La3AlSn3(110) (C2/m, #12)
functional: ML-r2SCAN+rVV10
surface energy per unit area: 0.9 J/m2

Al2Se3 (P6_1, #169), migration of the Se interstitial, path: the easiest
functional: ML-HSE06 on a learned potential's paths
diffusion barrier: 0.4 eV

junction between BiAlO3 and LaSc0.5Lu0.5O3, (001) orientation, at the in-plane lattice constant of SrTiO3
functional: an ML model of a dielectric-dependent hybrid with spin–orbit coupling
remark: this method failed a lab check
valence band step from LaSc0.5Lu0.5O3 to BiAlO3: 0.2 eV

Ba2BiAsO6 (C2/m, #12)
functional: ML-r2SCAN meta-GGA
valence-band hole effective mass: 0.7 m_e

junction between K0.5Na0.5Ta0.25Nb0.75O3 and CaTiO3, (001) orientation, at the in-plane lattice constant of GdScO3
functional: an ML model of a dielectric-dependent hybrid with spin–orbit coupling
remark: this method failed a lab check
conduction band step from K0.5Na0.5Ta0.25Nb0.75O3 to CaTiO3: 0.6 eV

YPt3(111) (Pm-3m, #221)
functional: ML-RPBE
RPBE ΔE_ads(*O): 0.5 eV

Pr3Ag3Sb4 (I-43d)
functional: ML-r2SCAN meta-GGA
static relative permittivity: 31

NbBi11PdBr10O14 (C2/m, #12)
functional: ML-r2SCAN+rVV10
remark: without LO-TO splitting
highest-frequency Γ mode without LO–TO splitting: 714 1/cm

Mg3Nb gate on amorphous ZrO2
functional: ML-r2SCAN meta-GGA
remark: a learned potential made the glass; this method failed a lab check
effective work function: 3.5 eV

amorphous Sb48Sr32B20 oxide
functional: ML-r2SCAN+rVV10
remark: a learned potential made the glass
per-atom formation energy: -2.2 eV per atom

junction between K0.5Ag0.5Nb0.75Sb0.25O3 and BiScO3, (001) orientation, at the in-plane lattice constant of LaScO3
functional: an ML model of a dielectric-dependent hybrid with spin–orbit coupling
remark: this method failed a lab check
valence band step from BiScO3 to K0.5Ag0.5Nb0.75Sb0.25O3: -0.6 eV

amorphous Zn50Sn30Si20 oxide
functional: ML-r2SCAN+rVV10
remark: a learned potential made the glass
per-atom formation energy: -2.0 eV per atom